# Estimates from a network trained on simulations for materials that may not exist (not simulated directly)

Formula; Method; Remark; Result
amorphous Hf0.9B0.1O1.95 on top of 4H-SiC; ML-r2SCAN with hybrid band edges; "a learned potential made the glass; this method failed a lab check"; CBO (Hf0.9B0.1O1.95 relative to 4H-SiC) 1.00 eV
amorphous Nb0.6Si0.4O2.3 on top of germanium; ML-r2SCAN with hybrid band edges; "a learned potential made the glass; this method failed a lab check"; CBO (Nb0.6Si0.4O2.3 relative to Ge) 1.45 eV
amorphous Nb0.8Zr0.2O2.4 on top of InGaAs2; ML-r2SCAN with hybrid band edges; "a learned potential made the glass; this method failed a lab check"; CBO (Nb0.8Zr0.2O2.4 relative to InGaAs2) 1.55 eV
amorphous Zr0.6Lu0.4O1.8 on top of 4H-SiC; ML-r2SCAN with hybrid band edges; "a learned potential made the glass; this method failed a lab check"; CBO (Zr0.6Lu0.4O1.8 relative to 4H-SiC) 0.37 eV